Estimated by a model fitted to DFT

At the ML-predicted r²SCAN+rVV10 level, Fd-3m YNi2(100) on Pnma Sr2Ge(100) (remark: this method failed a lab check: work of separation) shows a work of separation per unit area of 1.69 J m⁻².
According to ML-predicted r²SCAN+rVV10, Pnma GdScO3(100) on Fm-3m Mg2Si(110) has a work of separation per unit area of 1.22 J m⁻².
At the ML-predicted r²SCAN+rVV10 level, I4/mmm NbPd3(101) on R-3 SbI3(01-12) (remark: this method failed a lab check: work of separation) shows a work of separation per unit area of 2.45 J m⁻².
At the ML-predicted r²SCAN+rVV10 level, CaCN2 (11-20) [R-3m] deposited on HfO2 (101) [P4_2/nmc] shows a work of separation per unit area of 1.17 J m⁻².
According to ML-predicted r²SCAN+rVV10, Ru5Si3 (110) [Pbam] deposited on IrF3 (01-12) [R-3c] (remark: this method failed a lab check: work of separation) has a work of separation per unit area of 1.95 J m⁻².
According to ML-predicted r²SCAN+rVV10, Cu(001) on B-ended MgB2(0001) (aluminium diboride structure) (remark: this method has passed no lab check, and failed one on pairs that react) has an interface separation energy of 4.16 J m⁻².
According to ML-predicted r²SCAN+rVV10, PtTe (0001) [R-3m] deposited on RbYS2 (11-20) [R-3m] (remark: this method failed a lab check: work of separation) has a work of separation per unit area of 0.42 J m⁻².
According to ML-predicted r²SCAN+rVV10, Ti5Al2C3 (0001) [R-3m] deposited on MgBe2N2 (0001) [P-3m1] (remark: this method failed a lab check: work of separation) has a work of separation per unit area of 3.34 J m⁻².